Formula  Symmetry  Case  Theory  Remark  Result
Lu2HfO4S  R-3m  interstitial Lu, in the growth that favours it most  ML-r2SCAN with HSE06 band edges  further charges may be stable  formation energy with Fermi level in mid gap 4.13 eV
Mg2Ga2Te5  P-3m1  Ga vacancy, in the growth that favours it most  ML-r2SCAN+rVV10 with HSE06 band edges  further charges may be stable  formation energy with Fermi level in mid gap 0.81 eV
Cd4TeSe3  Pmm2  Na on Cd's site  an ML model of the study of a defect (r2SCAN+rVV10, against HSE06's band edges, with one trapped carrier's self-interaction removed)  further charges may be stable  defect's formation energy in mid-gap, under the growth that favours it 0.74 eV
Ba2GeO4  P2_1/c  Cl at the O position, at the chemical potential limit most favorable to the defect  ML-r2SCAN with HSE06 band edges  further charges may be stable  formation energy with Fermi level in mid gap 1.72 eV
TiSnO3  P2_1/m  In at the Sn position, at the chemical potential limit most favorable to the defect  ML-r2SCAN+rVV10 with HSE06 band edges  further charges may be stable  formation energy with Fermi level in mid gap 0.67 eV
TlPd3O4  Fm-3m  O vacancy, at the chemical potential limit most favorable to the defect  ML-r2SCAN with HSE06 band edges  further charges may be stable  formation energy with Fermi level in mid gap 1.47 eV
LaVO4  I4_1/amd  Tb at the La position  an ML model of the study of a defect (r2SCAN, against HSE06's band edges, with one trapped carrier's self-interaction removed)  further charges may be stable  defect's formation energy in mid-gap, under the growth that favours it 0.31 eV
Sr2InTaO6  I4/m  In vacancy, at the chemical potential limit most favorable to the defect  ML-r2SCAN with HSE06 band edges  further charges may be stable  formation energy with Fermi level in mid gap 0.50 eV
CsMgF3  Pm-3m  interstitial F, at the chemical potential limit most favorable to the defect  ML-r2SCAN with HSE06 band edges  further charges may be stable  formation energy with Fermi level in mid gap 1.42 eV
BaCuScTe2Se  Cmcm  H at the Se position, at the chemical potential limit most favorable to the defect  ML-r2SCAN+rVV10 with HSE06 band edges  further charges may be stable  formation energy with Fermi level in mid gap 2.01 eV
SiSe2  P2_1/c  Hf at the Si position, at the chemical potential limit most favorable to the defect  ML-r2SCAN+rVV10 with HSE06 band edges  further charges may be stable  formation energy with Fermi level in mid gap 1.10 eV
stibiocolumbite (NbSbO4)  -  Ni at the Nb position, at the chemical potential limit most favorable to the defect  ML-r2SCAN with HSE06 band edges  further charges may be stable  formation energy with Fermi level in mid gap 1.24 eV
Li2MgGeTe4  I-42m  Mn on Ge's site  an ML model of the study of a defect (r2SCAN+rVV10, against HSE06's band edges)  further charges may be stable  defect's formation energy in mid-gap, under the growth that favours it 1.01 eV
SnS2  P63mc  interstitial Al, in the growth that favours it most  ML-r2SCAN+rVV10 with HSE06 band edges  further charges may be stable  formation energy with Fermi level in mid gap -0.10 eV
Mg4HfN4  P-1  Sb at the Hf position, at the chemical potential limit most favorable to the defect  ML-r2SCAN with HSE06 band edges  further charges may be stable  formation energy with Fermi level in mid gap 0.90 eV
Hg2Ge2AsP3  C2  O interstitial  an ML model of the study of a defect (r2SCAN, against HSE06's band edges)  further charges may be stable  defect's formation energy in mid-gap, under the growth that favours it 1.67 eV